Formula  Symmetry  Functional  Predicted VBM–CBM gap [eV]
Ir3Bi2S2  R-3m  ML-r2SCAN  0.0
Ta3Te2  I4/mmm  ML-vdW-DF-cx  0.0